Machine-learning estimates, not calculations

crystal & symmetry & system & functional & remark & result \\
\hline
theta-Al$_{2}$O$_{3}$ & - & Hf-Nb pair ($\mathrm{Hf_{Al}}$–$\mathrm{Nb_{Al}}$) & estimated hybrid DFT (HSE06) & - & association energy (> 0 is attractive) for ($\mathrm{Hf_{Al}}$-$\mathrm{Nb_{Al}}$)$^{×}$ formed from $\mathrm{Hf_{Al}}^{×}$ + $\mathrm{Nb_{Al}}^{×}$ 0.92 eV \\
MgO & Fm-3m & interstitial O next to interstitial vanadium (V, which isn't a vacancy) & ML-estimated hybrid DFT (HSE06) & shallow levels aren't counted & (3+/2+) level relative to the valence band maximum 2.25 eV \\
o-HfO$_{2}$ & Pca2$_{1}$, #29 & C-Lu pair ($\mathrm{C_{O}}$–$\mathrm{Lu_{Hf}}$) & surrogate hybrid DFT (HSE06) & - & association energy (> 0 is attractive) for Fermi level at the conduction band minimum -0.62 eV \\
4H-SiC & - & complex formed by a vanadium dopant on a Si site and a vanadium dopant on a Si site & ML-predicted hybrid DFT (HSE06) & shallow levels aren't counted & (1+/0) level's depth below the conduction band minimum 2.21 eV \\
zinc-blende GaAs & F-43m & Na on Ga's site next to Ti on Ga's site & ML-hybrid DFT (HSE06) & - & association energy (> 0 is attractive) for ($\mathrm{Na_{Ga}}$-$\mathrm{Ti_{Ga}}$)′′ formed from $\mathrm{Na_{Ga}}$′′ + $\mathrm{Ti_{Ga}}^{×}$ 0.11 eV \\
Si & - & complex formed by substitutional Ag and vanadium in an interstitial position & estimated hybrid DFT (HSE06) & - & association energy (> 0 is attractive) for ($\mathrm{Ag_{Si}}$-$\mathrm{vanadium_{i}}$)$^{•}$ formed from $\mathrm{Ag_{Si}}^{×}$ + $\mathrm{vanadium_{i}}^{•}$ 1.37 eV \\
α-quartz SiO2 & P3221 & Ba on Si's site next to interstitial Cu & ML-estimated hybrid DFT (HSE06) & - & association energy (> 0 is attractive) for ($\mathrm{Ba_{Si}}$-$\mathrm{Cu_{i}}$)′′′ formed from $\mathrm{Ba_{Si}}$′′ + $\mathrm{Cu_{i}}$′ -0.18 eV \\
rhombohedral perovskite AlLaO$_{3}$ & - & Ca-Hf pair ($\mathrm{Ca_{La}}$–$\mathrm{Hf_{Al}}$) & ML-hybrid DFT (HSE06) & shallow levels aren't counted & (2+/1+) level relative to the valence band maximum 0.02 eV \\
La$_{2}$O$_{3}$ & P$\bar{3}$m1, #164 & vacancy-assisted diffusion of substitutional Cl on O sites, hexagonal, 1+ charge state & ML-estimated hybrid DFT (HSE06) & - & migration barrier 2.76 eV \\
beta-Si3N4 & P63/m & Sc on Si's site next to Ti on Si's site & estimated hybrid DFT (HSE06) & - & association energy (> 0 is attractive) for neutral pair from neutral constituents 0.17 eV \\
hexagonal BN & - & Hf-P pair ($\mathrm{Hf_{B}}$–$\mathrm{P_{N}}$) & ML-hybrid DFT (HSE06) & - & association energy (> 0 is attractive) for neutral pair from neutral constituents 0.73 eV \\
α-quartz GeO$_{2}$ & P3$_{1}$21, #152 & Se-Co pair ($\mathrm{Se_{O}}$–$\mathrm{Co_{i}}$) & estimated hybrid DFT (HSE06) & shallow levels aren't counted & (3+/2+) level relative to the valence band maximum 0.47 eV \\